Rough figures, taken from calculations and perturbed at random.

When B for Si in plane 2 (site 2, with 1 Ti and 3 Si as neighbours) at a contact of amorphous Ti0.50Si0.50 on Si, sample 16 is treated with approximate r²SCAN (Ansatz, unrelaxed, k points: 2), the ΔE_seg (bulk reference) is -0.57 eV.
This section concerns wide sample 4 of the Si/amorphous Ti0.50Si0.50 junction with Si replaced by Sb at site 1 of the film (coordination shell of 2 Ti and 4 Si), whose ΔE_seg (bulk reference) in approximate HSE06 + SOC is about -1.48 eV.
The ΔE_seg (bulk reference) that approximate r²SCAN (VASP, relaxed) assigns to a-Ti0.50(Si,Ge)0.50/Si0.5Ge0.5 interface model 2 with Ga_Ge in plane 4 (site 3, first shell of 1 Ge and 3 Si) is about -0.27 eV.
The approximate r²SCAN (Ansatz, on VASP's structure) result for the ΔE_seg (bulk reference) of As for Si in plane 3 (site 2, with 2 Ge and 2 Si as neighbours) at a contact of amorphous Ti0.50(Si,Ge)0.50 on Si0.5Ge0.5, wide sample 10 is about -0.82 eV.
